crystal, space group, system, functional, result
Cs3NaSe2, "Ibam, orthorhombic", -, ML-r2SCAN+rVV10, "isotope-pure κph at T = 300 K, averaged over directions (BTE, r2SCAN) 0.6 W/m·K"
Ba4Ca2Fe4Sn3O18, "C2, monoclinic", -, ML-r2SCAN, "isotope-pure κph at T = 300 K, averaged over directions (BTE, r2SCAN) 2.5 W/m·K"
Be6GeO8, "Fm-3m, cubic", at T = 300 K, ML-r2SCAN, κ_lat without phonon-isotope scattering 39 W/m·K
TmTlS2(S2), "Cm, monoclinic", temperature: 300, ML-r2SCAN, "isotope-pure κph at T = 300 K, averaged over directions (BTE, r2SCAN) 1.2 W/m·K"
strontium scandate, "Fd-3m, cubic", temperature: 300, ML-r2SCAN, "isotope-pure κph at T = 300 K, averaged over directions (BTE, r2SCAN) 8 W/m·K"
BaGaNi6BO13, "P-1, triclinic", at T = 300 K, ML-r2SCAN+U, κ_lat without phonon-isotope scattering 8 W/m·K
Cd3Te2O, Cc, -, ML-r2SCAN+rVV10, "isotope-pure κph at T = 300 K, averaged over directions (BTE, r2SCAN) 1.7 W/m·K"
CsCuSi2Sn2Te2S5, R-3, at 300 K, ML-r2SCAN+rVV10, κ_lat without phonon-isotope scattering 0.5 W/m·K
Sr2GeO4, P4122, at 300 K, ML-r2SCAN, κ_lat without phonon-isotope scattering 2.8 W/m·K
Ca2Mg3CdNiS7, "R-3m, rhombohedral", at T = 300 K, ML-r2SCAN, κ_lat without phonon-isotope scattering 4 W/m·K
HfSn3O8, "Cmmm, orthorhombic", temperature: 300, ML-r2SCAN, "isotope-pure κph at T = 300 K, averaged over directions (BTE, r2SCAN) 33 W/m·K"
TaBMoO7, "C2/c, monoclinic", at T = 300 K, ML-r2SCAN, κ_lat without phonon-isotope scattering 4 W/m·K